Estimated by a model fitted to DFT

monoclinic Pt3Si(110)/tetragonal IrO2(101) interface
functional: ML-r2SCAN+rVV10
interfacial work of separation: 2.8 J/m²

SiO2(001) (I-42d)/cubic ZnAl2S4(100) interface
functional: ML-r2SCAN+rVV10
interfacial work of separation: 2.1 J/m²

P4/nmm CaHI(001) on P-4m2 InGaAs2(001) [zincblende (100)]
functional: ML-r2SCAN+rVV10
interfacial work of separation: 0.3 J/m²

I41/amd Sn(110) on Ia-3 Dy2O3(110)
functional: ML-r2SCAN+rVV10
remark: this method failed a lab check: work of separation
interfacial work of separation: 0.9 J/m²

orthorhombic ZrSi2(010)/hexagonal ScB2(0001) interface
functional: ML-r2SCAN+rVV10
interfacial work of separation: 4.5 J/m²

Ca(001) on Pd-terminated PdCoO2(0001)
functional: ML-r2SCAN+rVV10
remark: this method has passed no lab check, and failed one on pairs that react
interfacial work of separation: 3.5 J/m²

cubic TbHg(110)/cubic HfB12(110) interface
functional: ML-r2SCAN+rVV10
interfacial work of separation: 3.5 J/m²

K(110) on Nb2O5(100)
functional: ML-r2SCAN+rVV10
remark: this method failed a lab check: a work of adhesion's change between two substrates
interfacial work of separation: 1.2 J/m²

cubic YB12(100)/monoclinic Pd7Se2(10-1) interface
functional: ML-r2SCAN+rVV10
interfacial work of separation: 2.8 J/m²

cubic NiAl(111)/cubic CaS(100) interface
functional: ML-r2SCAN+rVV10
remark: this method failed a lab check: work of separation
interfacial work of separation: 1.1 J/m²

monoclinic Pt3Si(11-1)/cubic ZrO2(111) interface
functional: ML-r2SCAN+rVV10
remark: this method failed a lab check: work of separation
interfacial work of separation: 1.1 J/m²

Ir(111) on WSi-terminated W5Si3(110)
functional: ML-r2SCAN+rVV10
remark: this method has passed no lab check, and failed one on pairs that react
interfacial work of separation: 5.1 J/m²

cubic Ni(100)/tetragonal CuPN2(101) interface
functional: ML-r2SCAN+rVV10
remark: this method failed a lab check: work of separation
interfacial work of separation: 2.3 J/m²

rhombohedral NaScO2(10-14)/cubic CdSe(110) interface
functional: ML-r2SCAN+rVV10
interfacial work of separation: 0.4 J/m²

hexagonal Zn(0001)/hexagonal PtSn(10-11) interface
functional: ML-r2SCAN+rVV10
interfacial work of separation: 2.2 J/m²

cubic ScPdSb(110)/cubic Ca2Nb2O7(110) interface
functional: ML-r2SCAN+rVV10
interfacial work of separation: 1 J/m²

cubic Fe(111)/tetragonal GeO2(110) interface
functional: ML-r2SCAN+rVV10
remark: this method failed a lab check: work of separation
interfacial work of separation: 1.5 J/m²

Fe(110) on SnO2-terminated BaSnO3(001)
functional: ML-r2SCAN+rVV10
remark: this method failed a lab check: a work of adhesion's change between two substrates
interfacial work of separation: 2.4 J/m²

orthorhombic FeB(110)/cubic Pt(100) interface
functional: ML-r2SCAN+rVV10
interfacial work of separation: 4.4 J/m²

tetragonal RuO2(100)/orthorhombic TaNi3(010) interface
functional: ML-r2SCAN+rVV10
interfacial work of separation: 4.1 J/m²

cubic MgAg(100)/hexagonal AcCl3(10-10) interface
functional: ML-r2SCAN+rVV10
remark: this method failed a lab check: work of separation
interfacial work of separation: 0.3 J/m²

Fm-3m K2Te(110) on Pnma LaLuO3(100)
functional: ML-r2SCAN+rVV10
interfacial work of separation: 0.9 J/m²

orthorhombic CrB(010)/cubic SrTe(100) interface
functional: ML-r2SCAN+rVV10
remark: this method failed a lab check: work of separation
interfacial work of separation: 1.3 J/m²

hexagonal AlB2(0001)/cubic ThRh3(111) interface
functional: ML-r2SCAN+rVV10
interfacial work of separation: 4.7 J/m²

cubic AuZn(110)/rhombohedral Ti5Al2C3(0001) interface
functional: ML-r2SCAN+rVV10
interfacial work of separation: 3.8 J/m²

cubic Cu(100)/cubic VTc(110) interface
functional: ML-r2SCAN+rVV10
interfacial work of separation: 4.3 J/m²

cubic YPt3(111)/cubic K2PdCl6(111) interface
functional: ML-r2SCAN+rVV10
remark: this method failed a lab check: work of separation
interfacial work of separation: 1.5 J/m²

trigonal MgBr2(0001)/cubic BAs(111)B interface
functional: ML-r2SCAN+rVV10
interfacial work of separation: 0.2 J/m²

orthorhombic V2C(110)/tetragonal CuAlS2(110) interface
functional: ML-r2SCAN+rVV10
remark: this method failed a lab check: work of separation
interfacial work of separation: 2.8 J/m²

cubic TbMg(111)/cubic V3Ge(110) interface
functional: ML-r2SCAN+rVV10
interfacial work of separation: 3.1 J/m²

Cmcm ScGe(010) on F-43m Li2AgSb(110)
functional: ML-r2SCAN+rVV10
remark: this method failed a lab check: work of separation
interfacial work of separation: 1.2 J/m²

Im-3m Na(110) on Fd-3m YNi2(100)
functional: ML-r2SCAN+rVV10
interfacial work of separation: 1.2 J/m²